Q: What does an ML model of a dielectric-dependent hybrid with spin–orbit coupling give for the interface of Ba$_{0.5}$Sr$_{0.5}$ZrO$_3$ with SrZrO$_3$, pseudomorphic on SrZrO$_3$(001) (remark: this method failed a lab check)?
A: The E$_c$(SrZrO$_3$) - E$_c$(Ba$_{0.5}$Sr$_{0.5}$ZrO$_3$) is 0.3 eV.

Task: estimate the ML-r2SCAN result for Ba$_4$Sr$_2$S$_2$O in I4cm, #108.
Answer: estimated band gap 0.0 eV

Q: What does ML-r2SCAN give for DyInO3 in R-3 (remark: 4f levels left out)?
A: The estimated band gap is 3.5 eV.

Q: What does ML-HSE06 give for Se$_4$I$_2$O$_{15}$ in P1, #1?
A: The estimated band gap is 3.7 eV.

Task: estimate the ML model of a learned potential result for a-Po–Al–As–Se (17 at.% Po, 5 at.% Al, 40 at.% As and 38 at.% Se).
Answer: mass density (ρ) 4.6 g/cm^3

Task: estimate the ML-HSEsol result for BaCN$_3$ in P$\bar{1}$, #2.
Answer: heat of formation -0.6 eV per atom

Task: estimate the ML-r2SCAN result for KRb3P4O12 in Pmn21.
Answer: B$_0$ 26 GPa

Task: estimate the ML-r2SCAN result for the a-Al$_2$O$_3$–crystalline Ti$_3$HfN$_4$ interface (remark: a learned potential made the glass).
Answer: work of separation W$_{sep}$ without relaxation 1.4 J/m^2

Q: What does ML-HSE06 on a learned potential's paths give for Va$_\text{Si}$ migration in BeV$_2$Si$_{21}$O$_{48}$ in C2, #5 (ion charge: 2, path: the easiest)?
A: The migration energy is 2.3 eV.

Task: estimate the ML-r2SCAN+rVV10 with HSE06 band edges result for Cd(0001) in contact with TiO2-terminated cubic perovskite-structured SrTiO$_3$(001).
Answer: n-type Schottky barrier height 0.2 eV

Q: What does ML-HSE06 give for the (001) surface of Ag2TiSiO5 in P4/nmm (from the bulk band edges)?
A: The ionization energy is 5.7 eV.

Q: What does ML-r2SCAN give for ZnGa$_8$AgAu in C2/m, #12?
A: The estimated band gap is 0.0 eV.

Task: estimate the ML-r2SCAN with hybrid band edges result for amorphous Y0.6In0.4O1.5 on 4H-SiC (remark: a learned potential made the glass; this method failed a lab check).
Answer: E$_c$(Y$_{0.6}$In$_{0.4}$O$_{1.5}$) - E$_c$(4H-SiC) -1.3 eV

Task: estimate the ML-r2SCAN result for a-Si-Zr-B-O-N (cation ratio Si:Zr:B = 70:18:12, N/(N+O) = 0.49) (remark: a learned potential made the glass).
Answer: zero-frequency dielectric constant 9

Task: estimate the ML-r2SCAN result for dilute-limit Mn incorporation in elemental tin in Fd$\bar{3}$m, #227.
Answer: heat of solution ΔH$_{sol}$ from the pure element 1.2 eV

Task: estimate the ML-r2SCAN result for Ir2Si on AlSb(001).
Answer: γ$_{int}$ 0.3 J/m^2

Task: estimate the ML-r2SCAN with HSE06's shift result for a-C–Te–Se (5 at.% C, 79 at.% Te and 16 at.% Se) (remark: a learned potential made the glass; this method failed a lab check).
Answer: estimated Tauc band gap 0.6 eV

Q: What does ML-r2SCAN give for the (10$\bar{1}$) facet of MgRhCuCdAs$_2$ in Cc, #9?
A: The adsorption energy E$_{ads}$ of H at the r2SCAN level is -0.3 eV.

Task: estimate the ML-r2SCAN+rVV10 result for K2Rb6Sn4Te4Se3S in P21/m.
Answer: heat of formation -1.0 eV per atom

Q: What does ML-r2SCAN+rVV10 give for amorphous Ta–Y alloy (63 at.% Ta and 37 at.% Y) (remark: a learned potential made the glass)?
A: The mass density (ρ) is 10.5 g/cm^3.

Task: estimate the ML-r2SCAN+U result for Y7Cu16AuO32 in R3.
Answer: shear modulus 68 GPa

Q: What does ML-r2SCAN+rVV10 with HSE06 band edges give for I4/mmm TiH2(101) on Fd-3m CoCr2O4(111) (remark: this method failed a lab check)?
A: The n-type Schottky barrier height is 1.7 eV.

Q: What does ML-r2SCAN give for CsNaZn7Ge3O11 in I-4m2?
A: The shear modulus is 26 GPa.

Q: What does ML-HSE06 give for NaSiON in Pna21?
A: The estimated band gap is 5.5 eV.